Estimated by a model fitted to DFT

surrogate HSE06 run on m-HfO2, titanium at a hafnium site beside a Nb_Hf substitution finished: binding energy (positive if they attract) (Nb_Hf(+1) + Ti_Hf(-1) → Nb_Hf–Ti_Hf(0)) = 0.34 eV